Compound & Space group & Method & Room-temperature resistivity [micro-ohm cm] \\
\hline
Tb2MgAg6Ge9 & Pmmm & ML-DFT (r2SCAN) & 38.9 \\
LiCa2Cu & P63/mmc & ML-DFT-PBEsol & 18.1 \\
Ho4Sb3Te & Pm-3m & ML-DFT (r2SCAN) & 21.5 \\
tetragonal ordered Hf$_{0.5}$Ti$_{0.5}$Ge & P4/mmm, tetragonal & ML-PBEsol + spin-orbit coupling & 25.9 \\
orthorhombic Nb$_3$ZnH & Pca2$_1$, orthorhombic & ML-DFT (r2SCAN) & 45.1 \\
orthorhombic Dy$_3$Ga$_4$Ge$_4$ & Immm, orthorhombic & ML-DFT (r2SCAN) & 43.6 \\
monoclinic MnV$_3$O$_8$ & Cm, monoclinic & ML-DFT-PBEsol & 123 \\
orthorhombic SrPtCd$_2$ & Cmcm, orthorhombic & ML-DFT (r2SCAN) & 21.5 \\
tetragonal MnCoGa$_2$ & P4/mmm, tetragonal & ML-DFT-PBEsol & 10.9 \\
tetragonal Zr$_{32}$ScP$_8$Pd$_7$ & P4/mmm, tetragonal & ML-DFT (r2SCAN) & 85 \\
hexagonal Mn$_2$W$_3$N$_5$ & P$\bar{6}$m2, hexagonal & ML-DFT (r2SCAN) & 50 \\
orthorhombic Zr$_3$Cu$_5$ & Cmcm, orthorhombic & ML-DFT (r2SCAN) & 64 \\
Hf2AlPdPt2 & Cm & ML-PBEsol + spin-orbit coupling & 47 \\
trigonal La$_4$In$_2$CuGeC$_2$ & P3m1, trigonal & ML-DFT (r2SCAN) & 115 \\
orthorhombic Hf$_4$Mg$_3$Zr$_8$As$_{15}$ & Pmm2, orthorhombic & ML-DFT-PBEsol & 40.4 \\
orthorhombic TbNiTh$_4$ & Cmmm, orthorhombic & ML-DFT (r2SCAN) & 50 \\